Surrogate-model predictions

When a nearest-neighbor pair of Fe substituting for Al and C on the O site in alpha-Al2O3 is calculated with ML-estimated HSE06, the binding energy (positive if they attract) (Fermi level at the valence band's top) is -1.04 eV.